Surrogate-model predictions

hexagonal lanthanum sesquioxide, tungsten-chromium pair (W_La–Crᵢ) by ML-DFT-HSE06 (remark: shallow levels aren't counted) -> Ec − ε(3+/5+) 2.96 eV
magnesium monoxide, boron-copper pair (B_Mg–Cuᵢ) by ML-DFT-HSE06 (remark: shallow levels aren't counted) -> Ec − ε(-/0) 0.29 eV
low quartz (silicon(IV) oxide), tin-nitrogen pair (Sn_Si–Nᵢ) by estimated DFT-HSE06 (remark: shallow levels aren't counted) -> Ec − ε(+/2+) 6.99 eV
hafnium(IV) silicate (No. 141), tin-manganese pair (Sn_Si–Mnᵢ) by estimated DFT-HSE06 (remark: shallow levels aren't counted) -> Ec − ε(3+/4+) 6.22 eV
gallium mononitride, niobium-cobalt pair (Nb_Ga–Coᵢ) by ML-DFT-HSE06 (remark: shallow levels aren't counted) -> Ec − ε(3+/4+) 2.59 eV
β-trisilicon tetranitride, niobium-zirconium pair (Nb_Si–Zr_Si) by ML-predicted DFT-HSE06 (remark: shallow levels aren't counted) -> Ec − ε(0/+) 2.78 eV
baddeleyite (zirconium(IV) oxide), chromium-nickel pair (Crᵢ–Niᵢ) by surrogate DFT-HSE06 (remark: shallow levels aren't counted) -> Ec − ε(4+/5+) 3.75 eV
hafnium zirconate (No. 7), boron-tantalum pair (B_Hf–Ta_Zr), ordered mixed crystal by estimated DFT-HSE06 (remark: shallow levels aren't counted) -> Ec − ε(3-/2-) 0.29 eV
elemental silicon, fluorine-tin pair (F_Si–Sn_Si) by ML-DFT-HSE06 (remark: shallow levels aren't counted) -> Ec − ε(-/0) 0.2 eV
β-Ga2O3 (C2/m), Be on Ga's site next to Nb on Ga's site by ML-estimated DFT-HSE06 (remark: shallow levels aren't counted) -> Ec − ε(0/+) 0.9 eV
indium gallium zinc oxide (No. 10), indium-sodium pair (In_Ga–Na_Ga), ordered mixed crystal by estimated DFT-HSE06 (remark: shallow levels aren't counted) -> Ec − ε(0/+) 2.74 eV
cadmium(II) telluride, zinc-tellurium pair (Zn_Cd–Teᵢ) by ML-predicted DFT-HSE06 (remark: shallow levels aren't counted) -> Ec − ε(0/+) 1.27 eV
sinoite (disilicon dinitride oxide), arsenic-carbon pair (As_Si–C_Si) by ML-DFT-HSE06 (remark: shallow levels aren't counted) -> Ec − ε(3-/-) 0.8 eV
ZrSiO4 (I41/amd), B on Zr's site next to interstitial H by estimated DFT-HSE06 (remark: shallow levels aren't counted) -> Ec − ε(+/2+) 6.26 eV
fluorite calcium difluoride, indium-phosphorus pair (In_Ca–P_Ca) by ML-predicted DFT-HSE06 (remark: shallow levels aren't counted) -> Ec − ε(-/0) 2.19 eV
alpha-aluminum(III) oxide (No. 167), iron-cobalt pair (Fe_Al–Coᵢ) by ML-predicted DFT-HSE06 (remark: shallow levels aren't counted) -> Ec − ε(3-/2-) 0.25 eV